# Estimates from a network trained on simulations for possibly hypothetical materials

| compound | symmetry | method | lowest free-carrier plasma energy [eV] |
|---|---|---|---|
| TiCo14Ge | P4/mmm | ML-DFT-r2SCAN | 3.4 |
| Ta5Nb4CoNiW | R3m | ML-DFT-r2SCAN | 2.6 |